Machine-learned estimates follow: all values approximate what the named method would give, and none is a calculation or measurement. Some random noise has been added.

Method: ML-predicted HSE06; property: incremental interstitial binding energy; structure: the O interstitial bound to a complex of one vacancy and two Mg on adjoining lattice sites in silicon (remark: all defects neutral); value: about 2.1 eV.
Here the neutral complex binding energy for Y substituting for Mo and P occupying one Mo site on neighbouring sites in MoS2 (P63/mmc) is given by ML-predicted HSE06 as 0.63 eV.
The ML-predicted r2SCAN value of the segregation energy (negative when the best interface site is more stable than a site inside the semiconductor) for the Tm (hcp)/SiGe(001) heterointerface hosting the In_Si substitutional defect (remark: an idealized interface) is -1.44 eV.
System: substitutional Al at the Ru2Si (Co2Si type)/SiGe(001) interface (remark: an idealized interface); functional: ML-predicted r2SCAN; interface segregation energy (referenced to the dopant inside the semiconductor, negative if the best interface site attracts it): -1.35 eV.
For Re(0001) on La2SiO5(-101) (X1 oxyorthosilicate structure) with C impurities at 2.8e14 cm⁻² where the two meet (remark: not checked against measurements), we find the ML-predicted r2SCAN relaxed separation work to be 1.15 J/m².
In ML-predicted HSE06, the neutral-pair binding energy (positive when the pair is more stable than its separate neutral parts) associated with substitutional Br on the O site in the first coordination shell of a single P atom replacing Sn in SnO is about 0.8 eV.
For a system consisting of the Au(001)/rock salt-type VN(110) interface with 14.1 atoms/nm² of B (remark: not checked against measurements), the ML-predicted r2SCAN interfacial work of separation is 1.90 J/m².
Evaluating the interstitial binding energy (relative to the existing neutral cluster and a distant neutral interstitial, positive if bound) for Mo at an interstitial site trapped by the vacancy-centred B4V cluster in Ge (Fd-3m) with ML-predicted HSE06 gives 4.3 eV.
[ML-predicted HSE06] The defect-pair binding energy (all species neutral, positive for attraction) for a vacancy on the As sublattice next to the Nb_Ga substitutional defect in InGaAs2 (P-4m2) is 0.5 eV.
In the ML-predicted r2SCAN description of In(101) in contact with tetragonal zirconia-type ZrO2(001) across an interface containing F at 0.71 monolayer coverage (remark: not checked against measurements), the separation energy per unit area (after relaxation, impurity kept on the side that minimizes the energy) is 1.2 J/m².
The entry for the first-neighbour pair formed by Re on the Si sublattice and an interstitial Hf atom in silicon records the ML-predicted HSE06 defect-pair binding energy (all species neutral, positive for attraction) as 2.18 eV.
If you need the binding energy (neutral pair relative to its separate neutral parts, positive if bound) for Zn occupying one Ge site immediately neighbouring Cu on the Si sublattice in SiGe, ordered as zinc blende (the real alloy is random), ML-predicted HSE06 gives 0.75 eV.
If ML-predicted HSE06 is used for SiGe, ordered as zinc blende (the real alloy is random) with In on the Ge sublattice sitting right next to Cd on the Si sublattice, the resulting neutral-pair binding energy is 0.3 eV.
Here the interfacial work of separation for Nb(110) bonded to rock salt-type TiN(110) with 2.3 Mg atoms per square nanometre in between (remark: this method has passed no lab check, and failed one on pairs that react) is given by ML-predicted r2SCAN+rVV10 as 3.5 J/m2.
ML-predicted r2SCAN relaxed work of separation for In(101) bonded to B-ended aluminium diboride-type VB2(0001) with 8.6 atoms of F per square nanometre in between (remark: not checked against measurements): 0.9 J/m².
In this work, the work of separation after relaxation for the Sn(100)/rhombohedral trifluoride-type AlF3(11-20) boundary decorated with Cr at 2.25 monolayer coverage (remark: not checked against measurements) at the ML-predicted r2SCAN level is 0.2 J/m2.
